Machine-learning estimates, not calculations

[surrogate HSE06 hybrid DFT] wurtzite GaN, defect pair of F at an interstitial site and vanadium at an interstitial site: binding energy for Fermi energy at the conduction band edge (energy released on pairing) = 0.79 eV